Approximate values from a learned model for possibly hypothetical materials (not first-principles results)

We ran ML-DFT-r2SCAN on Pu3Ti3Nb13Fe24Ge9 [No. 160] and found that its ΔE_f is -0.2 eV per atom.
We ran ML-DFT-PBEsol on LuSc2Al4Pt4 [No. 146] and found that its ΔE_f is -1.1 eV per atom.
When Rb3Ag3Sb2 [No. 166] is calculated with ML-r²SCAN+rVV10, the ΔE_f is -0.4 eV per atom.
We ran ML-DFT-r2SCAN on Ba4Sn3GeBi8S24 [P21] and found that its ΔE_f is -0.9 eV per atom.